{"compound": "Zr5Si3/GaN(000-1)", "method": "ML-r²SCAN", "interfacial energy [J m⁻²]": 0.35}
{"compound": "ZrC/Ga2AsSb(110)", "method": "ML-r²SCAN", "interfacial energy [J m⁻²]": 0.49}
{"compound": "NiZn on GaAs(001)", "method": "ML-r²SCAN", "interfacial energy [J m⁻²]": 0.99}
{"compound": "HfN/AlGaAs2(001)", "method": "ML-r²SCAN", "interfacial energy [J m⁻²]": 1.04}
{"compound": "Pt3Ga/H-terminated diamond(110)", "method": "ML-r²SCAN", "interfacial energy [J m⁻²]": 0.48}
{"compound": "K/β-Ga2O3(100)", "method": "ML-r²SCAN", "interfacial energy [J m⁻²]": -1.24}
{"compound": "LaPt2/GaN(000-1)", "method": "ML-r²SCAN", "interfacial energy [J m⁻²]": 1.19}
{"compound": "Ag/AlAs(001)", "method": "ML-r²SCAN", "interfacial energy [J m⁻²]": 0.98}
{"compound": "Li/β-Ga2O3(100)", "method": "ML-r²SCAN", "interfacial energy [J m⁻²]": -6.17}
{"compound": "NiP/Ga2AsSb(110)", "method": "ML-r²SCAN", "interfacial energy [J m⁻²]": 0.91}
{"compound": "Ni2B/CdS(000-1)", "method": "ML-r²SCAN", "interfacial energy [J m⁻²]": 1.43}
{"compound": "NbRh/ZnO(10-10)", "method": "ML-r²SCAN", "interfacial energy [J m⁻²]": 0.28}
{"compound": "Mo2B on Si(001), with segregated Te", "method": "ML-r²SCAN", "interfacial energy [J m⁻²]": 1.41}
{"compound": "ZrSi2/ZnO(0001)", "method": "ML-r²SCAN", "interfacial energy [J m⁻²]": -3.00}
{"compound": "ZrMo2 on 6H-SiC(0001)", "method": "ML-r²SCAN", "interfacial energy [J m⁻²]": 0.42}
{"compound": "YNi/AlGaSb2(001)", "method": "ML-r²SCAN", "interfacial energy [J m⁻²]": -0.75}